This document contains no calculations or measurements, only machine-learned estimates of what each named method would give. Some random noise has been added.

The surrogate DFT-HSE06 prediction for the binding energy of the complex for neutral pair from neutral constituents (isolated defects minus complex) of B on Si's site next to interstitial Cr in zinc-blende SiGe (F-43m, an ordered alloy) is about 1.67 eV.
Question: For diamond-cubic Ge containing an extra H atom between lattice sites attached to the dopant-decorated vacancy Sb3V, what is the neutral-interstitial binding energy in surrogate DFT-HSE06? Answer: 1.7 eV.
The short answer is that the surrogate DFT-HSE06 binding energy (positive if they attract) (between neutral defects) for the complex formed by a gold substitutional on silicon and a nitrogen substitutional on germanium in zinc blende Si₀.₅Ge₀.₅ (ordered alloy) is about 2.1 eV.
Our surrogate DFT-HSE06 estimate of the binding energy (positive if they attract) (between neutral defects) for a complex of an indium-for-silicon substitution and a nitrogen-for-germanium substitution in zinc-blende SiGe (an ordered alloy) is about 1.7 eV.
The table lists the surrogate DFT-HSE06 interstitial-to-cluster binding energy for the defect in diamond-cubic germanium (Fd-3m, No. 227) made by adding an interstitial Li atom to the vacancy-dopant cluster SiV (remark: all defects neutral) as about 2.02 eV.
